compound & symmetry & method & m$_{h}$ [m_0] \\
\hline
MgSiO$_{3}$ (magnesium metasilicate) & Fmmm, No. 69 & ML-r2SCAN & 3.10 \\
Sr$_{2}$BiFe$_{2}$AlO$_{7}$ & Ima2, No. 46 & ML-r2SCAN+U & 6.2 \\
RbTlS$_{2}$ (rubidium thallium sulfide) & I4/mcm, No. 140 & ML-r2SCAN+rVV10 & 1.37 \\
TiTcFeSb (titanium technetium iron antimonide) & F$\bar{4}$3m, No. 216 & ML-r2SCAN+rVV10 & 0.38 \\
C30H32N6O2 & P-1 & ML-r2SCAN+rVV10 & 9.3 \\
Cs$_{12}$Rb$_{18}$Sr$_{5}$O$_{20}$ (cesium rubidium strontium oxide) & Ccc2, No. 37 & ML-r2SCAN & 6.8 \\
MnHg2F8 & P1 & ML-r2SCAN+U & 5.6 \\
C4H12Ge & Pnma & ML-r2SCAN+rVV10 & 5.0 \\
Ca9Sn3O2 & P-3m1 & ML-r2SCAN & 0.36 \\
Al$_{3}$AsS$_{2}$ & C2/m, No. 12 & ML-r2SCAN+rVV10 & 0.91 \\
Sr$_{2}$Ca$_{3}$V$_{3}$O$_{13}$ (strontium calcium vanadium oxide) & P$\bar{1}$, No. 2 & ML-r2SCAN+rVV10 & 11.1 \\
RbHgBr$_{2}$Cl & P2$_{1}$/m, No. 11 & ML-r2SCAN+rVV10 & 2.40 \\